Surrogate-model predictions

According to estimated HSE06, a pair made of Mo at the Ga position and Re at the Ga position (MoGa–ReGa) in β-gallium oxide (space group C2/m, #12) has a binding energy Eb for (Mo_Ga-Re_Ga)[+4] formed from Mo_Ga[+2] + Re_Ga[+2] (energy cost of separating the pair) of -1.4 eV.
At the surrogate HSE06 level, a pair made of C at the As position and Ca at the In position (CAs–CaIn) in CuAu-type As2GaIn (modeled as an ordered alloy) shows a binding energy Eb for (C_As-Ca_In)[−1] formed from C_As[−1] + Ca_In[−1] + h⁺ (energy cost of separating the pair) of 0.05 eV.
At the ML-predicted HSE06 level, Ag on Si's site next to Al on Si's site in 3C-SiC (space group F-43m) (remark: shallow levels aren't counted) shows a (+1/0) defect level above the top of the valence band of 0.01 eV.
At the ML-predicted HSE06 level, a pair made of N at the Si position and an interstitial Na atom (N_Si–Na_i) in zinc-blende GeSi (modeled as an ordered alloy) (remark: shallow levels aren't counted) shows a (+1/0) defect level above the top of the valence band of 0.08 eV.
At the estimated HSE06 level, a pair made of S at the O position and Si at the Al position (SO–SiAl) in α-alumina shows a binding energy Eb for (S_O-Si_Al)[+3] formed from S_O[+2] + Si_Al[+1] (energy cost of separating the pair) of -0.6 eV.
According to ML-estimated HSE06, a pair made of an interstitial H atom and an interstitial K atom (H_i–K_i) in wurtzite beryllium oxide (space group P63mc, #186) has a binding energy Eb for Fermi energy at the valence band edge (energy cost of separating the pair) of -0.58 eV.
At the ML-HSE06 level, a pair made of F at the O position and an interstitial Na atom (F_O–Na_i) in ferroelectric orthorhombic hafnium oxide shows a binding energy Eb for neutral pair from neutral constituents (energy cost of separating the pair) of 0.88 eV.
At the estimated HSE06 level, a pair made of C at the O position and F at the O position (CO–FO) in alpha-tin monoxide shows a binding energy Eb for (C_O-F_O)[+5] formed from C_O[+4] + F_O[+1] (energy cost of separating the pair) of -0.44 eV.
At the surrogate HSE06 level, S hopping between interstitial positions in gallium arsenide (space group F-43m, #216) (zinc-blende, 1+ charge state) shows a migration barrier of 1.06 eV.
According to ML-estimated HSE06, Mn on Al's site next to Si on N's site in wurtzite AlN (space group P63mc) has a binding energy Eb for (Mn_Al-Si_N)[+2] formed from Mn_Al[+1] + Si_N[+1] (energy cost of separating the pair) of 1.72 eV.
According to estimated HSE06, a pair made of a Pd substitutional and an interstitial C atom (Pd_Ge–C_i) in diamond-cubic germanium (space group Fd-3m, #227) has a binding energy Eb for (Pd_Ge-C_i)[0] formed from Pd_Ge[0] + C_i[0] (energy cost of separating the pair) of 1.35 eV.
According to ML-predicted HSE06, a pair made of Sr at the W position and Zr at the W position (SrW–ZrW) in 2H-tungsten disulfide (space group P63/mmc, #194) has a binding energy Eb for (Sr_W-Zr_W)[−3] formed from Sr_W[−1] + Zr_W[−2] (energy cost of separating the pair) of -0.36 eV.
According to ML-estimated HSE06, Mg on Ga's site next to W on In's site in InGaZnO4 (space group P2/m) (an ordered alloy) (remark: shallow levels aren't counted) has a (+2/+1) defect level above the top of the valence band of 2.33 eV.
According to ML-estimated r2SCAN, N hopping between interstitial positions in gallium phosphide (space group F-43m, #216) (zinc-blende, neutral charge state) has a migration barrier of 1.31 eV.
According to ML-estimated HSE06, a pair made of Ni at the Al position and Ti at the Al position (NiAl–TiAl) in zinc-blende aluminum arsenide (space group F-43m, #216) has a binding energy Eb for (Ni_Al-Ti_Al)[+1] formed from Ni_Al[0] + Ti_Al[+1] (energy cost of separating the pair) of 0.05 eV.
According to estimated HSE06, a pair made of Ga at the P position and Si at the In position (GaP–SiIn) in zinc-blende indium phosphide (space group F-43m, #216) (remark: shallow levels aren't counted) has an acceptor ionization energy (0/−1) of 0.85 eV.